Ti2IrZn (space group F-43m, #216) / ML-r²SCAN / Im ε_inter at ħω = 1.25 eV: 23.0
Rh2YPd4Ge3 (space group P-4m2, #115) / ML-r²SCAN / Im ε_inter at ħω = 1.25 eV: 26.4
HfSn11Mn (space group C2/m, #12) / ML-r²SCAN / Im ε_inter at ħω = 1.25 eV: 59.2
YScCu4 (space group Pmmm) / ML-r²SCAN / Im ε_inter at ħω = 1.25 eV: 29.3
Ti2Ga3Al3 (space group Pmmm, #47) / ML-r²SCAN / Im ε_inter at ħω = 1.25 eV: 18.2
Fe4InC2 (space group R-3m, #166) / ML-r²SCAN / Im ε_inter at ħω = 1.25 eV: 27.7
YAg9In2 (space group R-3m, #166) / ML-r²SCAN / Im ε_inter at ħω = 1.25 eV: 31.7
Mn6Al3Fe5SiIr (space group P21/m) / ML-r²SCAN / Im ε_inter at ħω = 1.25 eV: 32.1
SrEu5 (space group Cmmm, #65) / ML-r²SCAN / Im ε_inter at ħω = 1.25 eV: 20.9
Sc9Ti3Al4V20 (space group P4mm, #99) / ML-r²SCAN / Im ε_inter at ħω = 1.25 eV: 30.3
HfZrGa (space group Cmcm, #63) / ML-r²SCAN / Im ε_inter at ħω = 1.25 eV: 24.1
Au2FeZn2 (space group C2/m, #12) / ML-r²SCAN / Im ε_inter at ħω = 1.25 eV: 33.1
La2Pd3P (space group Fmmm, #69) / ML-r²SCAN / Im ε_inter at ħω = 1.25 eV: 27.7
Hf15B4Ir9Ru3W5 (space group P4/mmm, #123) / ML-r²SCAN / Im ε_inter at ħω = 1.25 eV: 26.9
CaAl2Cu2Ge2 (space group Pmmm) / ML-r²SCAN / Im ε_inter at ħω = 1.25 eV: 19.9
Pd6Cu5Al (space group Cmmm) / ML-r²SCAN / Im ε_inter at ħω = 1.25 eV: 32.4
Y3SrNi (space group Pm-3m, #221) / ML-r²SCAN / Im ε_inter at ħω = 1.25 eV: 22.4
Mg14InAl (space group P4/mmm) / ML-r²SCAN / Im ε_inter at ħω = 1.25 eV: 38.2
YHf2B6 (space group P6/mmm, #191) / ML-r²SCAN / Im ε_inter at ħω = 1.25 eV: 5.79
Sr3IrBa3 (space group Cmcm) / ML-r²SCAN / Im ε_inter at ħω = 1.25 eV: 17.0
Sn4SeS3 (space group Cmmm, #65) / ML-r2SCAN+rVV10 / Im ε_inter at ħω = 1.25 eV: 19.1
Al2CuTe9Pt6 (space group Pm, #6) / ML-r²SCAN / Im ε_inter at ħω = 1.25 eV: 17.8
La3Al2Te (space group P4/mmm, #123) / ML-r²SCAN / Im ε_inter at ħω = 1.25 eV: 28.7
Ac12Y3Bi2Te6Se8 (space group P-3m1) / ML-r2SCAN+rVV10 / Im ε_inter at ħω = 1.25 eV: 6.5